Machine-learning estimates, not calculations

According to ML-r²SCAN+rVV10, hexagonal BN (0001) with a cubic AgBr (100) overlayer has a work of separation W_sep of 0.36 J m⁻².